Compound & Theory & Remark & Energy of formation [eV per atom] \\
\hline
amorphous Ti$_{0.4}$Si$_{0.37}$Y$_{0.23}$O$_{1.06}$N$_{0.55}$ & ML-DFT (r2SCAN) & a learned potential made the glass & -2.49 \\
amorphous Al37La31Si32 oxide & ML-DFT (r2SCAN) & a learned potential made the glass & -3.29 \\
amorphous Te$_{56}$As$_{23}$Ga$_{13}$Si$_{8}$ & ML-r2SCAN+D3 & a learned potential made the glass & -0.03 \\
amorphous Al76Si19Ti5 oxide & ML-DFT (r2SCAN) & a learned potential made the glass & -3.08 \\